compound, functional, remark, work of separation W_sep [J/m^2]
CoAl (110)/TiO2 (001) (anatase type) stack, ML-r2SCAN+rVV10, this method failed a lab check, 1.43